Rough figures, taken from calculations and perturbed at random

{"formula": "wurtzite GaN", "case": "first-neighbour pair formed by substitutional S on the N site and a vacant Ga site", "xc": "approximate HSE06", "remark": "S_N–v_Ga can rearrange into a lower defect", "energy gain upon S_N(+1) + v_Ga(0) → S_N–v_Ga(+1) [eV]": 1.92}